Calculated results with some random noise added

Formula & System & Theory & Result \\
\hline
germanium (Ge) & interstitial phosphorus (P_{i}) diffusion, charge state +1 & approximate r2SCAN meta-GGA & migration barrier (in all three dimensions) 0.17 eV \\
zircon-type ZrSiO4 & interstitial indium (In_{i}) diffusion, charge state +3 & approximate HSE06 hybrid DFT & migration barrier (along [0 0 1]) 0.22 eV \\
diamond-cubic carbon & interstitial copper (Cu_{i}) diffusion, charge state 0, unpaired electrons: 1 & approximate r2SCAN meta-GGA & migration barrier (in all three dimensions) 0.2 eV \\
corundum aluminum(III) oxide & interstitial sulfur (S_{i}) diffusion, charge state -2 & approximate r2SCAN meta-GGA & migration barrier (in all three dimensions) 2.55 eV \\